# Learned estimates of DFT results for known or invented materials

When a neutral As vacancy in ZnSiAs2 [I-42d] (As-rich) is calculated with ML-r²SCAN, the formation energy is 3.04 eV.
When Sc2O2BrCl [Pmm2] is calculated with ML-r2SCAN+rVV10, the hole mass is 1.30 m_e.